Neural-network predictions for known or invented materials (not first-principles results).

Compound, Symmetry, Functional, Remark, Highest zone-center phonon frequency [cm-1]
IrGe7O16, C2, ML-r2SCAN meta-GGA, without LO-TO splitting, 953
BeZn2P2, P-3m1, ML-r2SCAN meta-GGA, without LO-TO splitting, 430
K2Bi2IrO7, R-3c, ML-r2SCAN meta-GGA, without LO-TO splitting, 666
CrInTe2, R3m, ML-r2SCAN+rVV10, without LO-TO splitting, 224
Al5As3Se3, Cm, ML-HSEsol, without LO-TO splitting, 425
Ba2Ca2BiNbO, I4mm, ML-r2SCAN+rVV10, without LO-TO splitting, 343
Mn3TeO8, P1, ML-r2SCAN+U, without LO-TO splitting, 753
YGa2Si7Ir4, R3, ML-r2SCAN meta-GGA, without LO-TO splitting, 459
Al2Te2Se, Cmc21, ML-r2SCAN meta-GGA, without LO-TO splitting, 388
SrNi2V2O8, I41cd, ML-r2SCAN+U, without LO-TO splitting, 937
SrCuGaP2, P21/c, ML-r2SCAN+rVV10, without LO-TO splitting, 334
YRhO3, Pnma, ML-r2SCAN meta-GGA, without LO-TO splitting, 622
Sr2Mg3H10, C2/m, ML-r2SCAN meta-GGA, without LO-TO splitting, 1475
Ce4Tl4AsP7Se24, P21/c, ML-r2SCAN+rVV10, without LO-TO splitting, 483
Mg2Cd2TeSe3, C2, ML-HSEsol, without LO-TO splitting, 288
Ga4Ge5Rh10Au3, Cmmm, ML-r2SCAN meta-GGA, without LO-TO splitting, 274
Cs3BiO3, P213, ML-r2SCAN+rVV10, without LO-TO splitting, 599
AgNiVO4, P4122, ML-r2SCANh, without LO-TO splitting, 830
CaMgPdH4, P213, ML-r2SCAN meta-GGA, without LO-TO splitting, 1709
Ba2Ge2Se5, Pnma, ML-r2SCAN+rVV10, without LO-TO splitting, 304
Ba2CaIr6O15, P-1, ML-r2SCAN meta-GGA, without LO-TO splitting, 685
RbLuGeTeO7, P-1, ML-r2SCAN meta-GGA, without LO-TO splitting, 815
LuMg3N3, P63/mmc, ML-HSE06 hybrid DFT, without LO-TO splitting, 718
Bi2MnSe4, Ccc2, ML-r2SCAN+rVV10, without LO-TO splitting, 209
LaY2Te4, Cmcm, ML-r2SCAN+rVV10, without LO-TO splitting, 181
Ti4Mo3Co, R-3m, ML-r2SCAN meta-GGA, without LO-TO splitting, 296
PdPt2P6, Pnnm, ML-r2SCAN+rVV10, without LO-TO splitting, 495
Sc2O2(SeO3), P21/c, ML-r2SCAN+rVV10, without LO-TO splitting, 882
ordered In0.25Ga0.75Te, Cm, ML-HSEsol, without LO-TO splitting, 267
In2TeS2, I41md, ML-r2SCAN+rVV10, without LO-TO splitting, 339
Ti7AlCo14Au2, Amm2, ML-r2SCAN meta-GGA, without LO-TO splitting, 351
Ca3P14, P21/c, ML-HSEsol, without LO-TO splitting, 486